Output of a DFT surrogate (not calculations):

formula & symmetry & functional & remark & result \\
\hline
F4̄3m CdSe(100)/P6̄m2 InSe(0001) & - & ML-r2SCAN+rVV10 with HSE06 band edges & - & valence band discontinuity ΔEv (positive if higher in CdSe) 0.5 eV \\
titanium silicon aluminum oxide glass (Ti₀.₅Si₀.₃₈Al₀.₁₂O₁.₉₄) & - & ML-DFT (r2SCAN) & a learned potential made the glass & static k value 11 \\
amorphous Ge56Al32Y12 oxynitride with 7% N & - & ML-DFT (r2SCAN) & a learned potential made the glass & estimated bandgap with tail states 3.4 eV \\
InNF & C2/m, no. 12 & ML-DFT (r2SCAN) & - & hole effective mass mh* 1.2 m_e \\
Cs₄Zr₅O₁₂ (112̄4) surface & P6₃/mmc, no. 194 & ML-r2SCAN+rVV10 & - & ionization energy 4.3 eV \\
Ca₄HfSi₃O₁₂ & I4mm, no. 107 & ML-hybrid DFT (HSE06) & - & estimated bandgap 5.6 eV \\
Te-Ge-Se glass (26 at.% Ge and 6 at.% Se, balance Te) & - & ML-r2SCAN+rVV10 & a learned potential made the glass & Young modulus 20 GPa \\
InP/AlAs on InP(001) & - & ML-HSE06 + SOC & this method failed a lab check & valence band discontinuity ΔEv (positive if higher in InP) -0.1 eV \\